# Properties predicted by machine learning (not calculations)

Formula	Theory	Remark	Formation energy [eV/atom]
amorphous silicon titanium oxide (Si0.82Ti0.18O2)	ML-r²SCAN	a learned potential made the glass	-2.94
amorphous Ge–As–Sb–Se (40 at.% Ge, 6 at.% As, 18 at.% Sb and 36 at.% Se)	ML-r2SCAN+D3	a learned potential made the glass	-0.04
amorphous As74Ta26 oxynitride with 14% N	ML-r²SCAN	a learned potential made the glass	-1.96
amorphous Ge–Sb–Te–S (44 at.% Ge, 9 at.% Sb, 24 at.% Te and 23 at.% S)	ML-r2SCAN+D3	a learned potential made the glass	-0.03
amorphous Si79Ta21 oxide	ML-r²SCAN	a learned potential made the glass	-2.93
amorphous Si-Y-Al-O-N (cation ratio Si:Y:Al = 62:32:6, N/(N+O) = 0.26)	ML-r²SCAN	a learned potential made the glass	-2.68
amorphous Ga–Ge–As–Te (10 at.% Ga, 19 at.% Ge, 10 at.% As and 61 at.% Te)	ML-r2SCAN+D3	a learned potential made the glass	-0.02
amorphous Ga-Sr-Al-O-N (cation ratio Ga:Sr:Al = 51:39:10, N/(N+O) = 0.2)	ML-r²SCAN	a learned potential made the glass	-2.31
amorphous Ga–Ge–Te (12 at.% Ga, 12 at.% Ge and 76 at.% Te)	ML-r2SCAN+D3	a learned potential made the glass	-0.04
amorphous YSiMgTiOx (Y:Si:Mg:Ti = 56:27:13:4)	ML-r²SCAN	a learned potential made the glass	-3.44
amorphous Si–As–Se–S (5 at.% Si, 53 at.% As, 24 at.% Se and 18 at.% S)	ML-r2SCAN+D3	a learned potential made the glass	-0.05
amorphous LaSiTiOx (La:Si:Ti = 37:35:28)	ML-r²SCAN	a learned potential made the glass	-3.30
amorphous Ge–Sb–S (22 at.% Ge, 9 at.% Sb and 69 at.% S)	ML-r2SCAN+D3	a learned potential made the glass	-0.22
amorphous Ge–Si–As–Se (17 at.% Ge, 13 at.% Si, 8 at.% As and 62 at.% Se)	ML-r2SCAN+D3	a learned potential made the glass	-0.23
amorphous Si-Ta-Al-O-N (cation ratio Si:Ta:Al = 58:32:10, N/(N+O) = 0.27)	ML-r²SCAN	a learned potential made the glass	-2.34
amorphous Si–As–Se (44 at.% Si, 13 at.% As and 43 at.% Se)	ML-r2SCAN+D3	a learned potential made the glass	-0.24